Neural-network predictions for possibly hypothetical materials (not simulated directly).

| formula | symmetry | functional | plasma frequency [eV] |
|---|---|---|---|
| Au13Ba6Ge9In6Sn5 | Amm2 | ML-r2SCAN | 3.00 |
| Mn3RhTe8 | C2/m | ML-r2SCAN+rVV10 | 3.22 |
| Ni2SbTe2 | P63/mmc | ML-r2SCAN+rVV10 | 3.78 |
| AlNi2Rh4Zn5 | I4mm | ML-r2SCAN | 4.59 |